Al₀.₅Ga₀.₅As₀.₉₃₇₅Sb₀.₀₆₂₅/Ge interface on a (001) In₀.₄₃₇₅Al₀.₅₆₂₅P substrate
functional: ML-HSE06 + SOC
remark: this method failed a lab check
hole barrier from the first layer into the second: -0.77 eV

InAlAs (In content 75%)/In₀.₆₂₅Al₀.₃₇₅As₀.₈₁₂₅Sb₀.₁₈₇₅ interface on a (001) InP substrate
functional: ML-HSE06 + SOC
remark: this method failed a lab check
hole barrier from the first layer into the second: -0.20 eV